Machine-learning estimates for known or invented materials (not simulated directly).

We ran ML-DFT (r2SCAN) on Sc₂BiYO₆ in R3, rhombohedral and found that its shear modulus of elasticity is 63 GPa.
When GaIrNi₂ in F4̄3m, cubic is calculated with ML-DFT (r2SCAN), the shear modulus of elasticity is 59 GPa.